Estimates for ideal, clean interfaces

| Formula | Method | Remark | Result |
|---|---|---|---|
| film of PtCoO2(0001) on Fe3Al(100) | estimated r2SCAN+rVV10 | - | separation work 5.9 J/m^2 |
| film of Cr5B3(101) on SrRuO3(010) | estimated r2SCAN+rVV10 | - | separation work 4.8 J/m^2 |
| film of ScB2(0001) on Pt3Si(11-1) | estimated r2SCAN+rVV10 | - | separation work 5 J/m^2 |
| Fm-3m Rh(100) on F-43m NiMnSb(111) | estimated r2SCAN+rVV10 | - | separation work 4.6 J/m^2 |
| Cu(001) on TaN-terminated TaN(0001) (ε-TaN type) | estimated r2SCAN+rVV10 | this method has passed no lab check, and failed one on pairs that react | ideal work of separation (W_sep) 2.3 J/m^2 |
| film of Pt2Si(101) on BaZnOS(011) | estimated r2SCAN+rVV10 | this method failed a lab check: work of separation | separation work 1.2 J/m^2 |
| film of SiTe2(0001) on ZrS3(001) | estimated r2SCAN+rVV10 | this method failed a lab check: work of separation | separation work 0.2 J/m^2 |
| film of Cu15Si4(100) on Ir(111) | estimated r2SCAN+rVV10 | - | separation work 4 J/m^2 |
| film of Sr3SnO(110) on Al(110) | estimated r2SCAN+rVV10 | - | separation work 1.2 J/m^2 |
| film of Nb(110) on Ni(111) | estimated r2SCAN+rVV10 | - | separation work 4.8 J/m^2 |
| film of Ca4P2O(001) on InBr(010) | estimated r2SCAN+rVV10 | - | separation work 0.7 J/m^2 |
| film of Mo3Ga(110) on HoRh(110) | estimated r2SCAN+rVV10 | - | separation work 3.8 J/m^2 |
| I-4 ZnIn2Se4(001) on Fd-3m MgAl2O4(100) | estimated r2SCAN+rVV10 | - | separation work 1.1 J/m^2 |
| film of Cs(100) on MgSe(100) | estimated r2SCAN+rVV10 | this method failed a lab check: work of separation | separation work 0.5 J/m^2 |
| Fm-3m Cu(110) on Fm-3m Ca(100) | estimated r2SCAN+rVV10 | - | separation work 2.3 J/m^2 |
| film of CoAsS(010) on Ga2AsP(001) [zincblende (100)] | estimated r2SCAN+rVV10 | - | separation work 1.1 J/m^2 |
| film of Ca2Ta2O7(110) on SrNiF6(10-10) | estimated r2SCAN+rVV10 | - | separation work 0.6 J/m^2 |
| film of Pd20Te7(11-20) on FePt(100) | estimated r2SCAN+rVV10 | - | separation work 3.2 J/m^2 |
| film of HfSe2(0001) on BaMg2As2(0001) | estimated r2SCAN+rVV10 | - | separation work 0.4 J/m^2 |
| film of HfW2(100) on tetragonal ZrO2(100) | estimated r2SCAN+rVV10 | this method failed a lab check: work of separation | separation work 2.7 J/m^2 |
| Mg(0001) on anti-CdI2-type Ta2C(01−12) | estimated r2SCAN+rVV10 | this method has passed no lab check, and failed one on pairs that react | ideal work of separation (W_sep) 2.6 J/m^2 |
| P6/mmm ThNi2(10-11) on I41md TaP(103) | estimated r2SCAN+rVV10 | - | separation work 3.1 J/m^2 |
| film of ScS(100) on Li2CeP2(0001) | estimated r2SCAN+rVV10 | this method failed a lab check: work of separation | separation work 0.8 J/m^2 |
| P6/mmm ScB2(10-11) on Pm-3m MgAu(110) | estimated r2SCAN+rVV10 | - | separation work 2.5 J/m^2 |
| film of Sc2C(01-11) on Mg(0001) | estimated r2SCAN+rVV10 | - | separation work 1.5 J/m^2 |
| film of TiO(201) on NaInSe2(10-14) | estimated r2SCAN+rVV10 | this method failed a lab check: work of separation | separation work 2.1 J/m^2 |
| film of TiTe2(0001) on Pt3Si(11-1) | estimated r2SCAN+rVV10 | - | separation work 1.1 J/m^2 |
| P63mc CdS(11-20) on I4/mmm Ca4P2O(001) | estimated r2SCAN+rVV10 | - | separation work 0.8 J/m^2 |
| film of monoclinic MoO2(010) on LaInO3(110) | estimated r2SCAN+rVV10 | this method failed a lab check: work of separation | separation work 1.2 J/m^2 |
| film of SrHCl(001) on AgScO2(01-12) | estimated r2SCAN+rVV10 | - | separation work 0.4 J/m^2 |
| Im-3m W(100) on R-3m NaErS2(10-14) | estimated r2SCAN+rVV10 | this method failed a lab check: work of separation | separation work 1.7 J/m^2 |
| Pm-3m YAg(110) on I41/a CaWO4(001) | estimated r2SCAN+rVV10 | this method failed a lab check: work of separation | separation work 1.3 J/m^2 |